Surrogate-model predictions

crystal  theory  remark  result
Cmce KO(010) on P4/nmm SrHCl(001)  ML-predicted r2SCAN+rVV10  -  interface separation energy 0.18 J/m^2
MgBe2N2(0001) [P-3m1] with a LaSe(100) [Fm-3m] overlayer  ML-predicted r2SCAN+rVV10  this method failed a lab check: work of separation  interface separation energy 0.52 J/m^2
AgLaOS(001) [P4/nmm] with a V3B2(100) [P4/mbm] overlayer  ML-predicted r2SCAN+rVV10  this method failed a lab check: work of separation  interface separation energy 3.08 J/m^2
Pnma NdRhO3(100) on F-43m GaN(110)  ML-predicted r2SCAN+rVV10  -  interface separation energy 2.45 J/m^2
LaSF(101) [P4/nmm] with a V3B2(110) [P4/mbm] overlayer  ML-predicted r2SCAN+rVV10  this method failed a lab check: work of separation  interface separation energy 2.09 J/m^2
P4/mmm TiAl(101) on Pbam Y4C5(010)  ML-predicted r2SCAN+rVV10  -  interface separation energy 3.12 J/m^2
Pm-3m SrHg(110) on Fm-3m La(111)  ML-predicted r2SCAN+rVV10  -  interface separation energy 1.42 J/m^2
CaTe(100) [Fm-3m] with a Sr2ZnN2(001) [I4/mmm] overlayer  ML-predicted r2SCAN+rVV10  -  interface separation energy 0.54 J/m^2
KNbO3(100) [Amm2] with a CuS2(100) [Pa-3] overlayer  ML-predicted r2SCAN+rVV10  this method failed a lab check: work of separation  interface separation energy 0.37 J/m^2
Pt3Sn(111) coating on BeO(11−20)  ML-predicted r2SCAN+rVV10  this method failed a lab check: a work of adhesion's change between two substrates  work of interfacial separation per unit area 0.58 J/m^2
VIr3(111) [Pm-3m] with a Ta(111) [Im-3m] overlayer  ML-predicted r2SCAN+rVV10  -  interface separation energy 5.01 J/m^2
P42/mnm RuO2(101) on Pnma AlO2H(100)  ML-predicted r2SCAN+rVV10  this method failed a lab check: work of separation  interface separation energy 2.16 J/m^2